| Compound | Space group | System | Functional | Result |
|---|---|---|---|---|
| RhCoBaSi2 | I-4m2 | - | ML-DFT-r2SCAN | elastic modulus c13 45 GPa |
| AlMg2DyGe6O15 | R-3 | 300 K | ML-DFT-r2SCAN | lattice heat diffusivity 1.1 mm²/s |